Estimates for ideal, clean interfaces

crystal & functional & remark & separation work [J/m^2] \\
\hline
P4132 Nb3Al2C(110) on Fd-3m ZnAl2S4(110) & ML-r2SCAN+rVV10 & this method failed a lab check: work of separation & 2.2 \\
YSi₂ (001) [I4₁/amd] deposited on NaHoS₂ (101̄4) [R3̄m] & ML-r2SCAN+rVV10 & this method failed a lab check: work of separation & 0.7 \\
V₈N (110) [P4₂/mnm] deposited on CuGaO₂ (011̄2) [R3̄m] & ML-r2SCAN+rVV10 & this method failed a lab check: work of separation & 2.8 \\
NbGe₂ (101̄0) [P6₂22] deposited on W (100) [Pm3̄n] & ML-r2SCAN+rVV10 & - & 4.8 \\
Pm-3m LuMg(111) on Fd-3m LiGa(111) & ML-r2SCAN+rVV10 & - & 1.7 \\
P-3m1 PdTe2(0001) on C2/c LaNbO4(110) & ML-r2SCAN+rVV10 & this method failed a lab check: work of separation & 0.5 \\
Pm-3m Cu3Au(100) on P63/mmc Ti2GaN(0001) & ML-r2SCAN+rVV10 & - & 4.6 \\
Sc₂C (0001) [P3̄m1] deposited on SnWO₄ (010) [Pnna] & ML-r2SCAN+rVV10 & this method failed a lab check: work of separation & 2.4 \\
LiCoO₂ (101̄4) [R3̄m] deposited on AgCl (100) [Fm3̄m] & ML-r2SCAN+rVV10 & - & 0.8 \\
Pm-3m CoAl(111) on P-3m1 CaMg2N2(0001) & ML-r2SCAN+rVV10 & this method failed a lab check: work of separation & 1.9 \\
PdSb₂ (111) [Pa3̄] deposited on KPrTe₂ (0001) [R3̄m] & ML-r2SCAN+rVV10 & this method failed a lab check: work of separation & 0.5 \\
TaON (100) [P2₁/c] deposited on Cr₂O₃ (011̄2) [R3̄c] & ML-r2SCAN+rVV10 & - & 3.1 \\